# Machine-learning estimates for known or invented materials (not calculations)

[an ML model of a dielectric-dependent hybrid + spin-orbit coupling] SrSnO3/SrZr0.25Ti0.75O3 on NaNbO3(001) (remark: this method failed a lab check): hole barrier from the first layer into the second = -0.7 eV